These calculated values have been blurred a little, so none is exact.

Checked the approximate r2SCAN meta-GGA maximum saddle-point energy of jumps in which the solute moves for diffusion of Ta-site Sn via Ta vacancies in bcc Ta (Im-3m) and got about 0.1 eV.
Entry for diffusion of Ni-site Ga via Ni vacancies in orthorhombic NiSi (Pnma): approximate r2SCAN meta-GGA maximum saddle-point energy of jumps in which the solute moves = 1.36 eV.
For diffusion of C-site N via C vacancies in diamond-cubic C (Fd-3m, net charge 0, unpaired electrons: 1), approximate HSE06 hybrid DFT gives the maximum saddle-point energy of jumps in which the solute moves as about 5.44 eV.
Using approximate HSE06 hybrid DFT, we find that the maximum saddle-point energy of jumps in which the solute moves for B migration by the vacancy mechanism in Si (Fd-3m, diamond-cubic, on Si's site, paired with a vacancy of Si, charge -1, unpaired electrons: 2) is 2.27 eV.
Here the maximum saddle-point energy of jumps in which the solute moves for diffusion of Co-site Pt via Co vacancies in hcp Co (P63/mmc) is given by approximate r2SCAN meta-GGA as about 1.4 eV.
In the approximate r2SCAN meta-GGA description of diffusion of Ti-site W via Ti vacancies in C54 TiSi2 (Fddd) (remark: In r2SCAN the search met a form with two or more host atoms on other elements' sites, 1.3 eV under the path's top), the maximum saddle-point energy of jumps in which the solute moves is 4.96 eV.
For a system consisting of diffusion of O-site F via O vacancies in MgO (singly positive) (remark: At the highest saddle the closed shell isn't the lowest electronic state), the approximate r2SCAN meta-GGA maximum saddle-point energy of jumps in which the solute moves is 3.89 eV.
Going by approximate HSE06 hybrid DFT, the maximum saddle-point energy of jumps in which the solute moves for diffusion of F-site Cl via F vacancies in fluorite-type CaF2 (Fm-3m, singly positive) should be about 0.44 eV.
In approximate r2SCAN meta-GGA, the maximum saddle-point energy of jumps in which the solute moves associated with diffusion of Ga-site Ti via Ga vacancies in GaP (doubly negative) is about 0.8 eV.
Result for diffusion of Zn-site Si via Zn vacancies in ZnSe (net charge 0), approximate r2SCAN meta-GGA level, maximum saddle-point energy of jumps in which the solute moves: about 2.1 eV.
We consider diffusion of Ti-site Mn via Ti vacancies in C54 TiSi2 (Fddd), for which the approximate r2SCAN meta-GGA maximum saddle-point energy of jumps in which the solute moves is 3.2 eV.
